# Approximate values from a learned model for real and hypothetical materials

A dilute Be impurity in cubic Rh in Fm-3m, No. 225 was studied in ML-DFT (r2SCAN), where its solution enthalpy referenced to the pure solute element equals -0.9 eV.
orthorhombic CaFe2GeC in Cmcm, No. 63 was studied in ML-DFT (r2SCAN), where its predicted Eg equals 0.0 eV.
A neutral vacancy on the Pt sublattice in orthorhombic La-Pt-In compound LaPtIn4 in Cmcm, No. 63 (Pt-rich regime) was studied in ML-DFT (r2SCAN), where its defect formation energy equals 2.2 eV.
cubic Hf-Mn-Rh compound HfMnRh2 in Fm-3m, No. 225 was studied in ML-DFT (r2SCAN), where its K0 equals 187 GPa.